the (11$\bar{2}$0) BaGeWO$_{6}$ surface in P$\bar{3}$1c, No. 163 (from the bulk band edges) was studied in ML-r2SCAN, where its ionization energy equals 7.42 eV.
ZrH$_{2}$(101) (I4/mmm) grown on Ti(10$\bar{1}$0) (P6$_{3}$/mmc) was studied in ML-r2SCAN+rVV10 (remark: this method failed a lab check), where its work of separation equals 3.25 J/m².
Si$_{9}$H$_{9}$CuNO$_{2}$S in P$\bar{1}$, No. 2 was studied in ML-r2SCAN+rVV10, where its electron effective mass equals 2.04 electron masses.
MgAl$_{8}$ in P2/m, No. 10 was studied in ML-r2SCAN, where its formation energy equals 0.04 eV per atom.
the ML antimonene/Cu(110) interface was studied in ML-r2SCAN+rVV10 with HSE06 band edges (remark: this method failed a lab check), where its electron barrier equals 0.67 eV.
PtTe on Ge(110) was studied in ML-r2SCAN with HSE06 band edges (remark: this method failed a lab check), where its electron barrier equals 0.69 eV.
Ga on Si's site in CdSiP2 in I-42d was studied in ML-DD-RSH-CAM (remark: further charges may be stable), where its transition level above valence band (+1/0) equals 0.09 eV.
Within ML-r2SCAN+rVV10, a Tl(0001)/O-terminated PdCoO$_{2}$(0001) (delafossite type) stack (remark: this method failed a lab check) is found to have a work of separation of 2.12 J/m².
Within ML-r2SCAN+rVV10, a-C$_{27}$Co$_{44}$Si$_{29}$ (mass density 1.929 g cm⁻³) (remark: a learned potential made the glass) is found to have a formation energy of 0.27 eV/atom.
A neutral Po-site vacancy in Mn$_{2}$Po$_{4}$WO$_{11}$ in C222, No. 21 (Po-rich chemical potentials) was studied in ML-r2SCAN+U, where its formation energy equals 0.41 eV.
a-Hf$_{0.76}$Mg$_{0.16}$Bi$_{0.08}$O$_{1.8}$ was studied in ML-r2SCAN (remark: a learned potential made the glass), where its static dielectric constant equals 19.3.
PbIn$_{2}$Cl$_{4}$ in Pbam, No. 55 was studied in ML-r2SCAN, averaged at 300 K, over all directions, where its mean hole mass equals 0.73 mₑ.